Formula  Symmetry  Functional  Remark  Result
Al4 Mn4 Sn3 Zn21  P1, #1  ML-r²SCAN  -  formation energy from the elements 0.01 eV atom⁻¹
Ba2 Ga2 O31 Sn6 Ti10  P-1, #2  ML-r²SCAN  -  εs 25.5
hexagonal In2Se3(10-10)/monoclinic Lu2WO6(001) heterojunction  -  ML-r²SCAN+rVV10 with HSE06 band edges  -  valence band offset of the film with respect to the substrate 2.40 eV
amorphous SiO2-TiO2 (molar ratio 89:11)  -  ML-r²SCAN+rVV10  a learned potential made the glass  volumetric mass density 2.30 g/cm³